Estimates, from a fitted model

compound | ML-estimated static permittivity
BBr2 (Ibam) = 4.11
ordered Na2MgCSe0.5S3.5 = 9.0
Ba2ZnSn2O7 = 14.3
MnCo2B2F12 = 4.71
NiH2O4 = 7.5
Na0.3K0.7CaAsO4 = 9.0
Cd0.16Mg0.84SiO3 = 7.3
Cr1.56Fe0.44O3 = 15.0